Properties predicted by machine learning for materials that may not exist.

LiGeF7 [Imma] was studied in ML-r2SCAN+U (remark: without LO-TO splitting), where its maximum zone-center phonon frequency (no LO-TO splitting) equals 786 cm^-1.
C2/c Pd5B2(100) on Fd-3m ZnAl2S4(100) was studied in ML-r2SCAN+rVV10 with HSE06 band edges (remark: this method failed a lab check), where its E_c − E_F at the interface equals 1.25 eV.